Machine-learned estimates follow: all values approximate what the named method would give, and none is a calculation or measurement. Some random noise has been added.

System: Os(0001) deposited over H at 1/4 monolayer coverage on Pt-ended delafossite-type PtCoO2(0001) (remark: not checked against measurements); functional: ML-predicted r2SCAN; work of separation (relaxed, with the impurity staying on whichever surface gives the lower energy): about 4.2 J/m2.
ML-predicted r2SCAN+rVV10 | the Cu(111)/pseudobrookite-type Ta3N5(011) stack with 13.4 atoms/nm² of C between the layers (remark: this method failed its lab check) | relaxed work of separation (cost per unit area of detaching the film, with the impurity on the more favourable face) | 1.0 J/m²
The ML-predicted r2SCAN+rVV10 relaxed adhesion energy (work per area to split the interface, minimized over which surface keeps the impurity) for Au(001) on NaCl(001) (rock salt structure) with 7.7 Mg atoms per square nanometre where the two meet (remark: this method failed a lab check: a work of adhesion's change between two substrates) is about 0.7 J/m2.
Turning to a film of CoAl(110) on Al-ended AlB2(0001) (aluminium diboride structure) with a sheet density of 1.2e15 Cl atoms per cm² at the interface (remark: this method has passed no lab check, and failed one on pairs that react), the ML-predicted r2SCAN+rVV10 relaxed film-substrate work of separation amounts to about 0.6 J/m².
In ML-predicted r2SCAN+rVV10, the work of adhesion (energy per area to part the interface into relaxed surfaces, leaving the impurity where the energy is lower) associated with In(101) bonded to CeO2(111) (fluorite structure) with 4.5e14 atoms/cm² of B in between (remark: this method failed a lab check: a work of adhesion's change between two substrates) is about 1.0 J/m².
Note that the ML-predicted r2SCAN separation energy per unit area (after relaxation, impurity kept on the side that minimizes the energy) for Al3Sc(111) bonded to rhombohedral oxyfluoride-type YOF(0001) with 3.5 atoms of C per square nanometre in between (remark: not checked against measurements) is about 0.7 J/m².
We consider Sn(100) bonded to WSi2(001) (molybdenum disilicide structure) with a sheet density of 1.3e15 Cl atoms per cm² in between (remark: this method has passed no lab check, and failed one on pairs that react), for which the ML-predicted r2SCAN+rVV10 work of separation after relaxation is about 0.9 J/m².
The ML-predicted r2SCAN+rVV10 value of the interfacial work of separation (both surfaces relaxed, impurity retained by the one that binds it more strongly) for the Ce(001)/Zr-ended aluminium diboride-type ZrB2(0001) boundary decorated with B at 0.80 monolayer coverage (remark: this method has passed no lab check, and failed one on pairs that react) is 3.5 J/m2.
For a system consisting of Ta(110)/β-YF3-type YF3(111) with O at 0.88 monolayer coverage between film and substrate (remark: this method failed a lab check: a work of adhesion's change between two substrates), the ML-predicted r2SCAN+rVV10 relaxed work of separation is 0.9 J/m².
For Zn(0001) deposited over H at a coverage of 3/4 ML on C49-type TiSi2(001) (remark: not checked against measurements), the ML-predicted r2SCAN relaxed work of adhesion is 0.5 J/m2.
We consider an interface holding C at 0.56 monolayer coverage between Ga(010) and TaB(111) (CrB structure) (remark: not checked against measurements), for which the ML-predicted r2SCAN relaxed work of separation (cost per unit area of detaching the film, with the impurity on the more favourable face) is about 1.92 J/m².
Question: For TiN(001) on SrF2(110) (fluorite structure) with Al at a dose of 6.4e14 cm^-2 between them (remark: this method failed a lab check: a work of adhesion's change between two substrates), what is the work of separation after relaxation in ML-predicted r2SCAN+rVV10? Answer: 0.6 J/m2.
